Learned estimates of DFT results for materials that may not exist (not calculations)

When the GaAs1−xSbx (x = 0.625)–Al0.9375Ga0.0625As0.0625Sb0.9375 heterointerface grown on GaSb(110) is calculated with ML-HSE06 + SOC (remark: this method failed a lab check), the valence band offset ΔEv (positive if lower in Al0.9375Ga0.0625As0.0625Sb0.9375) is 0.33 eV.
When the Si0.5625Ge0.3125Sn0.125–Si heterointerface grown on Ge(001) is calculated with ML-HSE06 + SOC (remark: this method failed a lab check), the valence band offset ΔEv (positive if lower in Si) is 0.25 eV.
When Al0.6875Ga0.3125As/In0.3125Al0.5Ga0.1875As on GaSb(001) is calculated with ML-HSE06 + SOC (remark: this method failed a lab check), the valence band offset ΔEv (positive if lower in In0.3125Al0.5Ga0.1875As) is 0.01 eV.
When the InxGa1−xP (x = 0.4375)–GaAs0.375P0.5625Sb0.0625 heterointerface grown on InAs0.875P0.125(001) is calculated with ML-HSE06 + SOC (remark: this method failed a lab check), the valence band offset ΔEv (positive if lower in GaAs0.375P0.5625Sb0.0625) is -0.32 eV.
We ran ML-HSE06 + SOC on the InxGa1−xAs (x = 0.5625)–In0.3125Al0.6875As0.625Sb0.375 heterointerface grown on In0.25Ga0.75As(001) (remark: this method failed a lab check) and found that its valence band offset ΔEv (positive if lower in In0.3125Al0.6875As0.625Sb0.375) is -0.18 eV.
When In0.4375Al0.5Ga0.0625Sb/Al0.1875Ga0.8125Sb on GaSb(001) is calculated with ML-HSE06 + SOC (remark: this method failed a lab check), the valence band offset ΔEv (positive if lower in Al0.1875Ga0.8125Sb) is -0.01 eV.
We ran ML-HSE06 + SOC on In0.4375Ga0.5625Sb/In0.25Al0.75Sb on GaSb(001) (remark: this method failed a lab check) and found that its valence band offset ΔEv (positive if lower in In0.25Al0.75Sb) is 0.38 eV.
When Si0.71875Ge0.28125/Si0.25Ge0.75 on Si(110) is calculated with ML-HSE06 + SOC (remark: this method failed a lab check), the valence band offset ΔEv (positive if lower in Si0.25Ge0.75) is -0.50 eV.
We ran ML-HSE06 + SOC on Al0.75Ga0.25N/In0.0625Al0.75Ga0.1875N on AlN(10−10) (remark: this method failed a lab check) and found that its valence band offset ΔEv (positive if lower in In0.0625Al0.75Ga0.1875N) is -0.14 eV.
When the AlN–InxAl1−xN (x = 0.1875) heterointerface grown on Al0.625Ga0.375N(10−10) is calculated with ML-HSE06 + SOC (remark: this method failed a lab check), the valence band offset ΔEv (positive if lower in In0.1875Al0.8125N) is -0.49 eV.
We ran ML-HSE06 + SOC on the ZnS1−xTex (x = 0.375)–AlAs heterointerface grown on GaAs(001) (remark: this method failed a lab check) and found that its valence band offset ΔEv (positive if lower in AlAs) is 0.00 eV.
When the Si1−xGex (x = 0.34375)–AlP1−xSbx (x = 0.1875) heterointerface grown on Ge(110) is calculated with ML-HSE06 + SOC (remark: this method failed a lab check), the valence band offset ΔEv (positive if lower in AlP0.8125Sb0.1875) is 0.60 eV.
When the AlSb–InP1−xSbx (x = 0.5) heterointerface grown on GaSb(110) is calculated with ML-HSE06 + SOC (remark: this method failed a lab check), the valence band offset ΔEv (positive if lower in InP0.5Sb0.5) is -0.08 eV.
We ran ML-HSE06 + SOC on the In0.5625Ga0.4375As0.5Sb0.5–InxGa1−xAs (x = 0.4375) heterointerface grown on InP(001) (remark: this method failed a lab check) and found that its valence band offset ΔEv (positive if lower in In0.4375Ga0.5625As) is 0.56 eV.
We ran ML-HSE06 + SOC on the InxAl1−xAs (x = 0.5625)–InxGa1−xAs (x = 0.75) heterointerface grown on InAs(001) (remark: this method failed a lab check) and found that its valence band offset ΔEv (positive if lower in In0.75Ga0.25As) is -0.17 eV.
When the In0.9375Al0.0625As0.875Sb0.125–AlAs1−xSbx (x = 0.5) heterointerface grown on GaSb(001) is calculated with ML-HSE06 + SOC (remark: this method failed a lab check), the valence band offset ΔEv (positive if lower in AlAs0.5Sb0.5) is 0.08 eV.
We ran ML-HSE06 + SOC on the In0.9375Al0.0625As0.875Sb0.125–InxAl1−xAs (x = 0.75) heterointerface grown on InP(110) (remark: this method failed a lab check) and found that its valence band offset ΔEv (positive if lower in In0.75Al0.25As) is 0.37 eV.
We ran ML-HSE06 + SOC on the Hg0.0625Cd0.0625Mg0.875S–HgxMg1−xS (x = 0.5) heterointerface grown on GaAs(110) (remark: this method failed a lab check) and found that its valence band offset ΔEv (positive if lower in Hg0.5Mg0.5S) is -0.73 eV.
We ran ML-HSE06 + SOC on the In0.4375Ga0.5625As0.6875Sb0.3125–InAs heterointerface grown on In0.9375Al0.0625As(001) (remark: this method failed a lab check) and found that its valence band offset ΔEv (positive if lower in InAs) is 0.31 eV.
We ran ML-HSE06 + SOC on the GaAs0.625P0.1875Sb0.1875–In0.375Al0.625As0.6875Sb0.3125 heterointerface grown on Si(110) (remark: this method failed a lab check) and found that its valence band offset ΔEv (positive if lower in In0.375Al0.625As0.6875Sb0.3125) is -0.15 eV.
We ran ML-HSE06 + SOC on the AlxGa1−xSb (x = 0.875)–Al0.25Ga0.75P0.5Sb0.5 heterointerface grown on GaAs(001) (remark: this method failed a lab check) and found that its valence band offset ΔEv (positive if lower in Al0.25Ga0.75P0.5Sb0.5) is 0.44 eV.
We ran ML-HSE06 + SOC on the In0.125Ga0.875As0.3125Sb0.6875–Al0.875Ga0.125As0.75Sb0.25 heterointerface grown on AlP(001) (remark: this method failed a lab check) and found that its valence band offset ΔEv (positive if lower in Al0.875Ga0.125As0.75Sb0.25) is 1.00 eV.
We ran ML-HSE06 + SOC on the AlAs1−xPx (x = 0.375)–GaP heterointerface grown on ZnSe(110) (remark: this method failed a lab check) and found that its valence band offset ΔEv (positive if lower in GaP) is -0.35 eV.
When Al0.75Ga0.25As/ZnSe0.9375Te0.0625 on GaAs(001) is calculated with ML-HSE06 + SOC (remark: this method failed a lab check), the valence band offset ΔEv (positive if lower in ZnSe0.9375Te0.0625) is 0.43 eV.